# Properties predicted by machine learning (not simulated directly)

ML-r²SCAN+rVV10 run on monolayer GaTe/Ti3C2Cl2 interface finished: ideal work of separation (unrelaxed) = 0.2 J m⁻²
ML-r²SCAN+rVV10 run on monolayer ZrS3 on ZrN(100) finished: ideal work of separation (unrelaxed) = 3.0 J m⁻²
ML-r²SCAN+rVV10 run on monolayer Sb2Te3 on TiTe2 finished: ideal work of separation (unrelaxed) = 0.3 J m⁻²
ML-r²SCAN+rVV10 run on monolayer MoS2/Ru(0001) interface finished: ideal work of separation (unrelaxed) = 1.7 J m⁻²
ML-r²SCAN+rVV10 run on monolayer WSe2/NbS2 interface finished: ideal work of separation (unrelaxed) = 0.4 J m⁻²
ML-r²SCAN+rVV10 run on monolayer ZrSe2 on Ni(111) finished: ideal work of separation (unrelaxed) = 1.3 J m⁻²
ML-r²SCAN+rVV10 run on monolayer ZrS3/TiS2 interface finished: ideal work of separation (unrelaxed) = 0.3 J m⁻²
ML-r²SCAN+rVV10 run on monolayer BiOCl/Tl(0001) interface finished: ideal work of separation (unrelaxed) = 0.3 J m⁻²
ML-r²SCAN+rVV10 run on monolayer PbI2/Au(100) interface finished: ideal work of separation (unrelaxed) = 0.4 J m⁻²
ML-r²SCAN+rVV10 run on monolayer WSe2/Sb(0001) interface finished: ideal work of separation (unrelaxed) = 0.3 J m⁻²
ML-r²SCAN+rVV10 run on monolayer MoSi2N4/Cd(0001) interface finished: ideal work of separation (unrelaxed) = 0.4 J m⁻²
ML-r²SCAN+rVV10 run on monolayer ZrSe2/Rh(110) interface finished: ideal work of separation (unrelaxed) = 1.8 J m⁻²
ML-r²SCAN+rVV10 run on monolayer ZrS2/Ir(100) interface finished: ideal work of separation (unrelaxed) = 2.3 J m⁻²
ML-r²SCAN+rVV10 run on monolayer Bi2Se3 on Mo(110) finished: ideal work of separation (unrelaxed) = 4.8 J m⁻²
ML-r²SCAN+rVV10 run on monolayer Bi2Te3/1T-TaSe2 interface finished: ideal work of separation (unrelaxed) = 0.3 J m⁻²
ML-r²SCAN+rVV10 run on monolayer MoS2/AuIn2(111) interface finished: ideal work of separation (unrelaxed) = 0.5 J m⁻²
ML-r²SCAN+rVV10 run on monolayer Bi2Te3/Tl(10-10) interface finished: ideal work of separation (unrelaxed) = 0.5 J m⁻²
ML-r²SCAN+rVV10 run on monolayer SnSe on Cu(111) finished: ideal work of separation (unrelaxed) = 1.1 J m⁻²
ML-r²SCAN+rVV10 run on monolayer BiOCl/Ir(110) interface finished: ideal work of separation (unrelaxed) = 0.8 J m⁻²
ML-r²SCAN+rVV10 run on monolayer α-In2Se3 (tetrahedral In down) on TiTe2 finished: ideal work of separation (unrelaxed) = 0.2 J m⁻²
ML-r²SCAN+rVV10 run on monolayer WSe2/V(110) interface finished: ideal work of separation (unrelaxed) = 1.5 J m⁻²
ML-r²SCAN+rVV10 run on monolayer Sb2Te3 on Ru(0001) finished: ideal work of separation (unrelaxed) = 2.0 J m⁻²
ML-r²SCAN+rVV10 run on monolayer Bi2Te3/RuAl(110) interface finished: ideal work of separation (unrelaxed) = 2.3 J m⁻²
ML-r²SCAN+rVV10 run on monolayer SnS/Cd(0001) interface finished: ideal work of separation (unrelaxed) = 0.5 J m⁻²
ML-r²SCAN+rVV10 run on monolayer GeSe on Ru(10-10) finished: ideal work of separation (unrelaxed) = 3.9 J m⁻²
ML-r²SCAN+rVV10 run on monolayer MoSe2 on ZrC(100) finished: ideal work of separation (unrelaxed) = 0.6 J m⁻²
ML-r²SCAN+rVV10 run on monolayer PdS2/VS2 interface finished: ideal work of separation (unrelaxed) = 0.3 J m⁻²
ML-r²SCAN+rVV10 run on monolayer GaS on Zn(10-10) finished: ideal work of separation (unrelaxed) = 0.3 J m⁻²
ML-r²SCAN+rVV10 run on monolayer ZrSe2/Ir(111) interface finished: ideal work of separation (unrelaxed) = 1.4 J m⁻²
ML-r²SCAN+rVV10 run on monolayer MoSSe (S side down)/Ti(10-11) interface finished: ideal work of separation (unrelaxed) = 4.2 J m⁻²
ML-r²SCAN+rVV10 run on monolayer antimonene/Bi(0001) interface finished: ideal work of separation (unrelaxed) = 0.3 J m⁻²
ML-r²SCAN+rVV10 run on monolayer Bi2Se3 on VN(100) finished: ideal work of separation (unrelaxed) = 0.6 J m⁻²